# Machine-learning estimates for real and hypothetical materials (not first-principles results)

Compound; Space group; Method; Least unscreened plasma energy over polarisations [eV]
InZr₂S₄; C2/m; ML-r2SCAN+rVV10; 1.1
MgAl₂Zn₂₃Au₁₂; C2/m; ML-r²SCAN; 4.8
MgAg8Zn2; C2/m; ML-r²SCAN; 7.7
Si3Mg2Au3Sn; Amm2; ML-r²SCAN; 3.9
ZrCo₂Sc₄; P2₁/m; ML-r²SCAN; 1.5
Ir₂AgPt₃; Cmmm; ML-r²SCAN; 4.5
IrCuGe; P6₃mc; ML-r²SCAN; 4.1
Ba6Zn5Al; Cmmm; ML-r²SCAN; 3.4
TiNbCu; P4/nmm; ML-r²SCAN; 3.5
Li₃BO; Cmcm; ML-r²SCAN; 1.0
Ge3Ru4; I4/mmm; ML-r²SCAN; 3.2
Ni4Cu; I4/m; ML-r²SCAN; 5.9